Predictions of a model fitted to DFT for possibly hypothetical materials

Q: What does ML-HSE06+SOC give for InAs0.1875P0.4375Sb0.375/In0.125Al0.875As0.25Sb0.75 on In0.375Ga0.625As(001) (remark: this method failed a lab check)?
A: The VBM of the first layer relative to the second layer is 0.10 eV.

Q: What does ML-HSE06+SOC give for the GaAs/GaAsSb (18.75% Sb) interface, (001) orientation, at the in-plane lattice constant of GaSb (remark: this method failed a lab check)?
A: The VBM of the first layer relative to the second layer is -0.08 eV.

Q: What does ML-HSE06+SOC give for the InP/HgZnSe (50% Hg) interface, (001) orientation, at the in-plane lattice constant of In₀.₃₇₅Al₀.₆₂₅As (remark: this method failed a lab check)?
A: The VBM of the first layer relative to the second layer is 0.01 eV.

Task: estimate the ML-HSE06+SOC result for the Si₀.₅₃₁₂₅Ge₀.₄₀₆₂₅Sn₀.₀₆₂₅/Ge interface, (001) orientation, at the in-plane lattice constant of Ge (remark: this method failed a lab check).
Answer: VBM of the first layer relative to the second layer -0.28 eV

Q: What does ML-HSE06+SOC give for the GaSb/Al₀.₆₈₇₅Ga₀.₃₁₂₅P₀.₁₂₅Sb₀.₈₇₅ interface, (001) orientation, at the in-plane lattice constant of In₀.₅Al₀.₅As (remark: this method failed a lab check)?
A: The VBM of the first layer relative to the second layer is 0.45 eV.

Q: What does ML-HSE06+SOC give for the GaAs/GaAsP (25% P) interface, (001) orientation, at the in-plane lattice constant of Ge (remark: this method failed a lab check)?
A: The VBM of the first layer relative to the second layer is 0.05 eV.

Task: estimate the ML-HSE06+SOC result for AlAs/In0.1875Al0.0625Ga0.75As on GaAs(110) (remark: this method failed a lab check).
Answer: VBM of the first layer relative to the second layer -0.64 eV

Task: estimate the ML-HSE06+SOC result for Zn0.25Mg0.75Se/Al0.3125Ga0.6875As0.625Sb0.375 on InP(001) (remark: this method failed a lab check).
Answer: VBM of the first layer relative to the second layer -1.85 eV

Task: estimate the ML-HSE06+SOC result for the In₀.₅Al₀.₃₇₅Ga₀.₁₂₅As/In₀.₅Al₀.₁₂₅Ga₀.₃₇₅As interface, (110) orientation, at the in-plane lattice constant of GaSb (remark: this method failed a lab check).
Answer: VBM of the first layer relative to the second layer -0.12 eV

Q: What does ML-HSE06+SOC give for the GaAsP (18.75% P)/In₀.₃₇₅Al₀.₆₂₅As₀.₂₅P₀.₇₅ interface, (001) orientation, at the in-plane lattice constant of GaAs (remark: this method failed a lab check)?
A: The VBM of the first layer relative to the second layer is 0.60 eV.

Task: estimate the ML-HSE06+SOC result for the AlN/In₀.₁₂₅Al₀.₇₅Ga₀.₁₂₅N interface, (0001) orientation, at the in-plane lattice constant of AlN (remark: this method failed a lab check).
Answer: VBM of the first layer relative to the second layer -0.45 eV

Q: What does ML-HSE06+SOC give for In0.625Al0.125Ga0.25Sb/MgTe on CdTe(001) (remark: this method failed a lab check)?
A: The VBM of the first layer relative to the second layer is 1.45 eV.

Task: estimate the ML-HSE06+SOC result for Al0.0625Ga0.9375N/In0.0625Al0.8125Ga0.125N on GaN(0001) (remark: this method failed a lab check).
Answer: VBM of the first layer relative to the second layer 0.40 eV

Task: estimate the ML-HSE06+SOC result for the ZnSeTe (68.75% Te)/In₀.₅Ga₀.₅As₀.₈₇₅P₀.₁₂₅ interface, (001) orientation, at the in-plane lattice constant of ZnSe₀.₃₁₂₅Te₀.₆₈₇₅ (remark: this method failed a lab check).
Answer: VBM of the first layer relative to the second layer -0.21 eV

Q: What does ML-HSE06+SOC give for the GaAs/InAlP (37.5% In) interface, (001) orientation, at the in-plane lattice constant of In₀.₀₆₂₅Ga₀.₉₃₇₅P (remark: this method failed a lab check)?
A: The VBM of the first layer relative to the second layer is 0.91 eV.

Task: estimate the ML-HSE06+SOC result for the GaAsSb (50% Sb)/In₀.₄₃₇₅Al₀.₅Ga₀.₀₆₂₅As₀.₆₈₇₅P₀.₃₁₂₅ interface, (110) orientation, at the in-plane lattice constant of Al₀.₈₇₅Ga₀.₁₂₅As (remark: this method failed a lab check).
Answer: VBM of the first layer relative to the second layer 0.91 eV

Q: What does ML-HSE06+SOC give for the AlGaAs (43.75% Al)/AlGaAs (81.25% Al) interface, (110) orientation, at the in-plane lattice constant of GaAs (remark: this method failed a lab check)?
A: The VBM of the first layer relative to the second layer is 0.22 eV.

Q: What does ML-HSE06+SOC give for the GaAsSb (75% Sb)/InP interface, (001) orientation, at the in-plane lattice constant of InP (remark: this method failed a lab check)?
A: The VBM of the first layer relative to the second layer is 1.06 eV.

Task: estimate the ML-HSE06+SOC result for InAs/In0.875Al0.125P on In0.3125Ga0.6875Sb(001) (remark: this method failed a lab check).
Answer: VBM of the first layer relative to the second layer 0.20 eV

Task: estimate the ML-HSE06+SOC result for In0.3125Al0.6875Sb/In0.3125Ga0.6875As0.625Sb0.375 on In0.875Ga0.125As(001) (remark: this method failed a lab check).
Answer: VBM of the first layer relative to the second layer 0.15 eV

Task: estimate the ML-HSE06+SOC result for the In₀.₂₅Al₀.₁₂₅Ga₀.₆₂₅As/Al₀.₃₁₂₅Ga₀.₆₈₇₅As₀.₆₂₅P₀.₃₇₅ interface, (110) orientation, at the in-plane lattice constant of In₀.₄₉Ga₀.₅₁As (remark: this method failed a lab check).
Answer: VBM of the first layer relative to the second layer 0.12 eV

Q: What does ML-HSE06+SOC give for GaP/In0.8125Al0.1875P on GaAs0.25P0.75(110) (remark: this method failed a lab check)?
A: The VBM of the first layer relative to the second layer is -0.27 eV.

Task: estimate the ML-HSE06+SOC result for the AlAsP (56.25% P)/InAlP (75% In) interface, (001) orientation, at the in-plane lattice constant of GaAs₀.₈₁₂₅P₀.₁₈₇₅ (remark: this method failed a lab check).
Answer: VBM of the first layer relative to the second layer -0.28 eV

Q: What does ML-HSE06+SOC give for GaAs0.5625Sb0.4375/In0.875Ga0.125As0.125P0.875 on InP(001) (remark: this method failed a lab check)?
A: The VBM of the first layer relative to the second layer is 0.70 eV.